{"formula": "LaAl(BO3)2", "sg": "C2", "xc": "ML-r2SCAN, without spin-orbit coupling, over all directions", "CBM effective mass [m_0]": 2.71}
{"formula": "CrHf2O5C", "sg": "Pc, monoclinic", "xc": "ML-r2SCAN+U", "CBM effective mass [m_0]": 5.1}